| Crystal | Space group | Case | Method | Remark | Result |
|---|---|---|---|---|---|
| I41/amd CaCrO4(101) on P63/mmc WS2(0001) | - | - | ML-r2SCAN+rVV10 with HSE06 band edges | - | valence band step from WS$_2$ to CaCrO$_4$ -1.50 eV |
| BaInAl | C2/m | - | ML-r2SCAN meta-GGA | - | plasma frequency 2.21 eV |
| (001)-oriented Ag$_2$HgSnS$_4$ surface | I$\bar{4}$2m | from the bulk band edges | ML-HSE06 hybrid DFT | - | ionization potential (IP) 5.71 eV |
| Ir(111)/GaTe monolayer junction | - | - | ML-r2SCAN+rVV10 with HSE06 band edges | this method failed a lab check | E$_c$ − E$_F$ at the interface 0.82 eV |